Machine-learning estimates, not calculations

estimated r²SCAN+rVV10 run on TiSi-terminated Ti5Si3(0001) with a Ce(001) overlayer (remark: this method has passed no lab check, and failed one on pairs that react) finished: work of separation = 2.7 J/m²
estimated r²SCAN+rVV10 run on I4/mmm In(001) on R3c BiFeO3(11-20) (remark: this method failed a lab check: work of separation) finished: work of separation = 1 J/m²
estimated r²SCAN+rVV10 run on fcc Al(110)/delafossite PtCoO2(0001) stack finished: work of separation = 5.7 J/m²
estimated r²SCAN+rVV10 run on C15 YRh2(110)/half-Heusler TaRuSb(110) stack (remark: this method failed a lab check: work of separation) finished: work of separation = 3.5 J/m²
estimated r²SCAN+rVV10 run on Pbam Y4C5(010) on Pnma Ni2Ge(001) finished: work of separation = 3.9 J/m²
estimated r²SCAN+rVV10 run on hexagonal Pr(0001)/rhombohedral Ga2O3(01-12) stack (remark: this method failed a lab check: work of separation) finished: work of separation = 2.3 J/m²
estimated r²SCAN+rVV10 run on trigonal SiO2(01-11)/tetragonal PtS(001) stack finished: work of separation = 1.1 J/m²
estimated r²SCAN+rVV10 run on trigonal CdAs2O6(10-10)/cubic BP(100) stack finished: work of separation = 3.2 J/m²
estimated r²SCAN+rVV10 run on Pm-3m CsCl(100) on Fd-3m MgAl2O4(100) finished: work of separation = 1.1 J/m²
estimated r²SCAN+rVV10 run on hexagonal Ru(0001)/CaFe2O4-type SrY2O4(100) stack (remark: this method failed a lab check: work of separation) finished: work of separation = 0.9 J/m²
estimated r²SCAN+rVV10 run on baddeleyite-type ZrO2(−111) with a Ti(0001) overlayer (remark: this method failed a lab check: a work of adhesion's change between two substrates) finished: work of separation = 2.6 J/m²
estimated r²SCAN+rVV10 run on cubic YZn(110)/AlB2-type YSi2(11-20) stack finished: work of separation = 2 J/m²
estimated r²SCAN+rVV10 run on cubic Ca(110)/cubic KZnF3(110) stack (remark: this method failed a lab check: work of separation) finished: work of separation = 2 J/m²
estimated r²SCAN+rVV10 run on C2/c Ta2O5(110) on Cmc21 Si2N2O(110) finished: work of separation = 2 J/m²
estimated r²SCAN+rVV10 run on cubic ZrRu(111)/trigonal La2O3(0001) stack (remark: this method failed a lab check: work of separation) finished: work of separation = 2 J/m²
estimated r²SCAN+rVV10 run on P63/mmc Nb2GaC(10-10) on Pm-3m TmIn3(100) finished: work of separation = 2 J/m²
estimated r²SCAN+rVV10 run on α-V3S(110)/orthorhombic Ir2Si(010) stack finished: work of separation = 3.7 J/m²
estimated r²SCAN+rVV10 run on I4/mcm Hf2Ge(101) on Fm-3m NaBr(100) (remark: this method failed a lab check: work of separation) finished: work of separation = 0.6 J/m²
estimated r²SCAN+rVV10 run on monoclinic TiO(001)/fcc Al(100) stack finished: work of separation = 1.8 J/m²
estimated r²SCAN+rVV10 run on hexagonal Zn(0001)/tetragonal TiGa3(112) stack finished: work of separation = 1.7 J/m²
estimated r²SCAN+rVV10 run on R-3m PtCoO2(0001) on Immm RbO(011) (remark: this method failed a lab check: work of separation) finished: work of separation = 1.4 J/m²
estimated r²SCAN+rVV10 run on cubic PdCu3(110)/orthorhombic Ba2ZnBi2(110) stack (remark: this method failed a lab check: work of separation) finished: work of separation = 1.6 J/m²
estimated r²SCAN+rVV10 run on L21 Co2MnAl(111)/hexagonal V2AlC(0001) stack finished: work of separation = 5.2 J/m²
estimated r²SCAN+rVV10 run on 413 MAX phase AlTi4N3(0001)/tetragonal FePt(001) stack finished: work of separation = 5.4 J/m²
estimated r²SCAN+rVV10 run on vacancy-ordered double perovskite Cs2ZrCl6(110)/Ruddlesden-Popper Ba2ZrS4(001) stack finished: work of separation = 0.2 J/m²
estimated r²SCAN+rVV10 run on hexagonal HfB2(10-11)/hexagonal BeO(11-20) stack (remark: this method failed a lab check: work of separation) finished: work of separation = 0.8 J/m²
estimated r²SCAN+rVV10 run on W5Si3(101) with a CoAl(110) overlayer (remark: this method has passed no lab check, and failed one on pairs that react) finished: work of separation = 4 J/m²
estimated r²SCAN+rVV10 run on I4/mcm Zr2Si(211) on Im-3m Na(100) finished: work of separation = 1.1 J/m²
estimated r²SCAN+rVV10 run on I4/mcm CuAl2(110) on P63/mmc Na3As(0001) (remark: this method failed a lab check: work of separation) finished: work of separation = 1.2 J/m²
estimated r²SCAN+rVV10 run on body-centered tetragonal In(110)/chalcopyrite CaGeN2(110) stack (remark: this method failed a lab check: work of separation) finished: work of separation = 1 J/m²
estimated r²SCAN+rVV10 run on P63/mmc Er(0001) on Pm-3m LaPb3(111) finished: work of separation = 2.1 J/m²
estimated r²SCAN+rVV10 run on Os(0001) on MoB(110) (α-MoB structure) (remark: this method has passed no lab check, and failed one on pairs that react) finished: work of separation = 4.7 J/m²